According to an ML model of a learned potential, Y₀.₆₁Si₀.₃₉O₀.₉₉N₀.₄₇ glass has a ρ_mass of 4.42 g/cm^3.
According to ML-r2SCAN+U and HSE06, B₂FeLiO₅ (space group P1̄, #2) has an ε_∞ of 3.33.
According to ML-HSE06, CaO₂₂Sr₄TaV₆ (space group P1, #1) has a predicted E_gap of 1.74 eV.
At the ML model of the study of a defect (r2SCAN, against HSE06's band edges) level, interstitial H in Y2Si2O7 (space group Fd-3m) (remark: further charges may be stable) shows a ΔE_f of the defect at midgap under optimal growth conditions for its formation of 1.83 eV.
According to ML-r2SCAN, In₂LiZn₃ (space group P6₃/mmc, #194) has a G of 24.8 GPa.
At the ML-r2SCAN level, a film of Pd₃Mo on amorphous SiO₂ (remark: a learned potential made the glass) shows an unrelaxed W_sep of 0.38 J/m2.
At the ML-r2SCAN+rVV10 level, AgIn₃Te₅ (space group C222₁, #20) shows a G of 14.1 GPa.
According to ML-r2SCAN, AgCuHgSiSe4 (space group I-4) has an average linear thermal expansion coefficient at 300 K of 8.5 ×10⁻⁶ K⁻¹.
According to ML-r2SCAN+rVV10 with HSE06 band edges, a tetragonal CuAl₂(110) contact to cubic PbS(100) (remark: this method failed a lab check) has an n-type Schottky barrier of -0.23 eV.
According to ML-r2SCAN with HSE06 band edges, Siᵢ in B₂CS₂Si (space group P3m1, #156) (remark: further charges may be stable) has a (-/0) level relative to the valence band maximum of 1.74 eV.
At the ML-r2SCAN level, the (001) surface of Li4ThSe4 (space group Pmmn) shows a valence band maximum below the vacuum level of 5.26 eV.
At the ML-HSE06 with spin–orbit coupling level, the interface of SiGe (50% Ge) with SiGe (15.625% Ge) on a (110) Hg₀.₁₈₇₅Cd₀.₈₁₂₅S substrate (remark: this method failed a lab check) shows a valence band offset (Si₀.₅Ge₀.₅ relative to Si₀.₈₄₃₇₅Ge₀.₁₅₆₂₅) of 0.17 eV.